Task: estimate the ML model of a learned potential result for amorphous Al66Si25La9 oxide.
Answer: density 3.1 g/cm³

Q: What does ML-DFT (r2SCAN) give for a LaPt5/c-BN(110) Schottky junction?
A: The interface energy is 3.5 J/m².

Task: estimate the ML-DFT (r2SCAN) result for Ag2ScGaTe4 in I-4, no. 82.
Answer: electronic permittivity by r2SCAN 8

Task: estimate the ML-DFT (r2SCAN) result for Sr2Th2Np2NbMoN12 in P-1, no. 2 (at 300 kelvin).
Answer: isotopically pure lattice thermal conductivity 4 W/(m K)